According to an ML model of a learned potential, glassy Te₅₉Si₂₇Se₁₄ has a mass density (ρ) of 4.24 g/cc. At the ML model of a learned potential level, amorphous Ge32Ga8Si8Se52 shows a mass density (ρ) of 4.41 g/cc.